In place of calculations or measurements, all entries below give a machine-learned model's estimate of what the named method would yield. Some random noise has been added.

For a pair made of P replacing S and Pt in an interstitial position (P_{S}–Pt_{i}) in 2H-MoS2, the E_b (neutral defects, isolated defects minus complex) expected from ML-HSE06 hybrid DFT is 2.15 eV.
We consider the interface between W(110) and α-cristobalite-structured SiO2(101) containing B at a coverage of 3/4 ML (remark: not checked against measurements), for which the ML-r2SCAN meta-GGA relaxed work of separation is 0.01 J/m2.
Based on ML-r2SCAN meta-GGA, the interfacial dopant segregation energy for one S atom in an interstitial position at the boundary between Si(111) and a film of WB2 (remark: an idealized interface) is estimated at -3.21 eV.
At the ML-HSE06 hybrid DFT level, the binding energy (positive if they attract) (between neutral defects) for the bismuth-selenium pair (Bi_Hf–Se_O) in ferroelectric orthorhombic HfO2 is about 0.00 eV.
At the ML-HSE06 hybrid DFT level, the pair dissociation energy (energy needed to split the neutral pair into isolated neutral defects) for one Hf atom in place of a host Te atom next to the V_Mo defect in monolayer MoTe2 is 3.3 eV.
At the ML-r2SCAN meta-GGA level, the interfacial work of separation for the Sn(100)/Ti-terminated Ti2GaC(0001) boundary decorated with 8.2 atoms of N per square nanometre (remark: not checked against measurements) is about 0.86 J/m2.
The table lists the ML-HSE06 hybrid DFT pairing energy (neutral defects, positive means attraction) for substitutional Re on the Ga site neighboring an Ag interstitial (Re_Ga–Ag_i) in gallium mononitride as about 0.8 eV.
The ML-HSE06 hybrid DFT data give the pairing energy for neutral pair from neutral constituents (> 0 is attractive) for F on O's site next to Si on O's site in rutile TiO2 (P42/mnm) as about 0.8 eV.
The complex binding energy (neutral defects, energy released on pairing) for a pair made of a substitutional Mn impurity and a substitutional Bi impurity in diamond-cubic germanium (Fd$\bar{3}$m, cubic), according to ML-HSE06 hybrid DFT, is 1.5 eV.
The interface segregation energy for Pt3Sn on Ge(001) with the C_i defect at the interface (remark: an idealized interface), according to ML-r2SCAN meta-GGA, is about -2.63 eV.
Result for substitutional tantalum next to substitutional rhenium (Ta_Ge–Re_Ge) in α-germanium, ML-HSE06 hybrid DFT level, E_bind (positive if bound) for neutral pair from neutral constituents: 2.12 eV.
The ML-r2SCAN+rVV10 data give the relaxed separation energy per unit area for Ti-terminated Ti2GaC(0001) covered first with 11.3 atoms of H per square nanometre and then with Sn(100) (remark: this method has passed no lab check, and failed one on pairs that react) as 0.7 J/m2.
According to ML-HSE06 hybrid DFT, the pair binding energy for a pair of adjacent defects in monolayer MoSe2 comprising Si substituting for Mo and Nb substituting for Mo (remark: all defects neutral) equals about 0.41 eV.
ML-HSE06 hybrid DFT binding energy (positive if they attract) (between neutral defects) for a pair made of substitutional chromium and substitutional zinc (Cr(Si)–Zn(Si)) in diamond cubic Si (Fd-3m, no. 227): about 0.57 eV.
The short answer is that the ML-HSE06 hybrid DFT binding energy (neutral defects, isolated defects minus complex) for In on Ge's site next to interstitial Hf in zinc-blende SiGe (F-43m, an ordered alloy) is 1.7 eV.
Turning to the nearest-neighbour configuration of Nb substituting for Te and a single Te vacancy in monolayer MoTe2, the ML-HSE06 hybrid DFT complex binding energy (sum of the two neutral formation energies minus that of the neutral pair) amounts to 0.2 eV.
Using ML-HSE06 hybrid DFT, we find that the neutral-interstitial binding energy for the Ti interstitial held at the PV complex in Si is about 3.25 eV.
